All values below are estimates from a machine-learned model of what the named method would give, not calculations or measurements. Some random noise has been added.

With the estimated HSE06 functional, the total association energy (energy released when the vacancy and all dopants come together, all species neutral) for the S2SnV complex in germanium works out to 4.8 eV.
In the estimated HSE06 description of an interstitial Al atom bound to a vacant site bordered by two Te in substitutional positions in silicon, the trapping energy (energy released when the neutral cluster binds one more neutral interstitial) is 3.7 eV.
With the estimated HSE06 functional, the pair binding energy (neutral charge states, negative if unbound) for the first-neighbour pair formed by substitutional W on the Ge site and one W atom in place of a host Ge atom in SiGe (F-43m) works out to 0.9 eV.
For interstitial Pd held at the vacancy-dopant cluster Ga2V in Ge, the estimated HSE06 interstitial binding energy (relative to the existing neutral cluster and a distant neutral interstitial, positive if bound) is 3.20 eV.
The estimated HSE06 value of the pair binding strength (energy by which the neutral pair lies below its separate neutral constituents) for germanium containing one Re atom in place of a host Ge atom and a single W atom replacing Ge as nearest neighbours is 1.7 eV.
Result for an interstitial Zr atom added to the GeV complex in Si (Fd-3m), estimated HSE06 level, trap binding energy (last interstitial only, all species neutral, positive if trapped): 3.1 eV.
For a defect pair in SiGe (F-43m) with a single Fe atom replacing Si next to a single Co interstitial, the pair dissociation energy (energy needed to split the neutral pair into isolated neutral defects) expected from estimated HSE06 is 1.70 eV.
Note on an extra Pd atom between lattice sites and the La-on-Ge substitution side by side in SiGe, ordered as zinc blende (the real alloy is random): complex binding energy (sum of the two neutral formation energies minus that of the neutral pair) with estimated HSE06 is 2.20 eV.
For a single Co interstitial in the first coordination shell of the Bi-on-Ge substitution in germanium, we find the estimated HSE06 neutral-pair binding energy (positive when the pair is more stable than its separate neutral parts) to be 0.4 eV.
Modelling the Ni interstitial with a single W atom replacing Si as its nearest neighbour in Si (Fd-3m) with estimated HSE06, one finds that the binding energy (separated minus paired, all defects neutral) is 2.7 eV.
For a complex of P at a site normally held by Si and an interstitial Nb atom at nearest-neighbour separation in Si, the estimated HSE06 complex binding energy (sum of the two neutral formation energies minus that of the neutral pair) is about 0.7 eV.
We consider the vacancy-centred MgV cluster in Si after capturing a single Fe interstitial, for which the estimated HSE06 interstitial detachment energy (cost of moving the added interstitial far from the cluster, all species neutral) is about 2.35 eV.
Q: What is the estimated HSE06 neutral binding energy (referenced to the two isolated neutral defects, positive if pairing is favoured) for SiGe containing In on the Si sublattice and a single B atom replacing Si as nearest neighbours? A: 0.35 eV.
Estimated HSE06 puts the binding energy (cost of moving the two defects far apart, all species neutral) for a defect pair in germanium with an interstitial vanadium atom next to substitutional Nb on the Ge site at 2.2 eV.
